These calculated values have been blurred a little, so none is exact

crystal; symmetry; system; method; remark; result
tetragonal SrTiO3; I4/mcm; F substituting for O paired with a missing Sr atom; approximate HSE06; "sensitive to the host's soft mode; the perfect host can distort, which the reference lacks; the host may rearrange around F_O–v_Sr(+2); a lower state of F_O–v_Sr(+2) may be missing"; ε(+2/-1) above the valence band maximum 0.78 eV
BN; F-43m; Mg at a B site; approximate HSE06; -; transition level above valence band (+1/0) -0.33 eV
α-Al2O3; -; Ca on Al's site next to Ga on Al's site; approximate HSE06; -; binding energy (positive if they attract) (Ca_Al(+2) + Ga_Al(0) → Ca_Al–Ga_Al(+2)) 0.06 eV
InGaAs2; P-4m2; diffusing N interstitials in the 0 charge state, ordered zinc-blende, unpaired electrons: 1; approximate HSE06; In r2SCAN, at the highest saddle, a mostly filled level lies 0.45 eV above the host's conduction edge, so with that method's gap the defect may not hold this charge there; migration barrier (within the (0 0 1) plane) 0.54 eV